These calculated values have been blurred a little, so none is exact.

What does approximate r2SCAN+rVV10 give for the work of separation of F-43m TiPtGe(110) on Pmc21 ScAlN2(010) [wurtzite (10-10)]? 2.82 J/m².
Modelling Pbam Y4C5(010) on C2/c Y2GeO5(20-1) (remark: this method failed a lab check: work of separation) with approximate r2SCAN+rVV10, one finds that the work of separation is about 2.0 J/m².
The predicted work of separation for Al3Sc(111)/molybdenum disilicide (110) (molybdenum disilicide structure), using approximate r2SCAN+rVV10, is 3.07 J/m².
The approximate r2SCAN+rVV10 data give the work of separation for trigonal calcium magnesium nitride (10-11) with a cubic zinc selenide (110) overlayer as about 0.97 J/m².
At the approximate r2SCAN+rVV10 level, the work of separation for tetragonal HgCdTe2(001) [zincblende (100)] with a tetragonal lanthanum oxyfluoride (001) overlayer is about 0.71 J/m².
